RbMgF3 in Pm-3m, F migration by the vacancy mechanism, charge: -1, path: the easiest by ML-HSE06 on a learned potential's paths -> barrier height for migration 0.48 eV
Mg5ZnIn2S9 in No. 12 by ML-r2SCAN -> clamped-ion dielectric permittivity ε(∞) 5.95
In0.375Ga0.625As0.5625P0.4375/InxGa1−xP (x = 0.6875) on GaAs(001) by ML-HSE06 with spin–orbit coupling (remark: this method failed a lab check) -> valence-band edge of In0.375Ga0.625As0.5625P0.4375 above that of In0.6875Ga0.3125P 0.29 eV
TbAgTeWO7 in R-3m, (01-12) surface, from the bulk band edges by ML-HSE06 (remark: 4f levels left out) -> IP 6.66 eV
Sr4Ca2Pb2NF in No. 139 by ML-r2SCAN -> shear modulus 35.2 GPa
WO3-Sc2O3-ZrO2 glass (molar ratio 90.4:6.4:3.2) by ML-r2SCAN+rVV10 (remark: a learned potential made the glass) -> mass density 5.28 g/cm3
1L SnS contacted by Pd(100) by ML-r2SCAN+rVV10 with HSE06 band edges (remark: this method failed a lab check) -> n-SBH 0.84 eV
Ti5Se in Cmmm by ML-r2SCAN -> shear modulus 46.5 GPa
Ni2MgSiSe4 in No. 31, neutral vacant magnesium site, Mg-rich by ML-r2SCAN -> E_f 2.31 eV
Ca3U2Ir2PbO17 in No. 152 by ML-r2SCAN -> hole mass 8.0 m_e
F-43m BP(110) on P63/mmc LaSeF(10-10) by ML-r2SCAN+rVV10 (remark: this method failed a lab check) -> work of separation per unit area 0.51 J/m2
a-BPO4 on top of 4H-SiC by ML-r2SCAN with hybrid band edges (remark: a learned potential made the glass; this method failed a lab check) -> conduction-band edge of BPO4 above that of 4H-SiC 4.55 eV
BaSe3(001) [P-42_1m]/BaAl2Te4(100) [P4/nbm] heterojunction, lattice match 2 by ML-r2SCAN+rVV10 with HSE06 band edges -> valence-band edge of BaSe3 above that of BaAl2Te4 -0.51 eV
AgCd2GaS4 in Pmn21 by ML-DD-r2SCANH with spin-orbit coupling -> predicted VBM–CBM gap 2.66 eV
BaMg3Ag2 in No. 191 by ML-r2SCAN -> formation energy from the elements -0.17 eV/atom
SrGa2As2 in No. 10, substitutional carbon impurity at the arsenic site, in the growth that favours it most by ML-r2SCAN with HSE06 band edges (remark: further charges may be stable) -> formation energy with the Fermi level at midgap 1.78 eV
Fe4ScSi3 in No. 47, neutral vacant scandium site, Sc-rich by ML-r2SCAN -> E_f 2.74 eV
CaVO3 in No. 15 by ML-r2SCAN+U -> predicted VBM–CBM gap 0.47 eV
Ca(SCN)2 in C2/c, at 300 K by ML-r2SCAN+rVV10 -> isotope-pure lattice thermal conductivity (LTC) 1.58 W/(m·K)
SiO2-La2O3-SnO2 glass (molar ratio 59.9:27.4:12.7) by ML-r2SCAN+rVV10 (remark: a learned potential made the glass) -> Young's modulus 78 GPa
UAl2SeO9 in No. 2 by ML-r2SCAN -> clamped-ion dielectric permittivity ε(∞) 3.88
Y3Al5O12 in Pm by ML-r2SCAN, quasi-harmonic to first order -> r²SCAN orientation-averaged coefficient of linear thermal expansion at room temperature 6.0 ppm/°C
Ti6Ta2O in No. 139 by ML-r2SCAN -> formation energy from the elements -0.60 eV/atom
CaMn2Sn2 in No. 60 by ML-r2SCAN -> ωp 1.61 eV